These calculated values have been blurred a little, so none is exact

Task: estimate the approximate HSE06 result for a nearest-neighbor Be(C)–B(C) pair in diamond (C).
Answer: (1-/2-) double acceptor level above the valence band 3.3 eV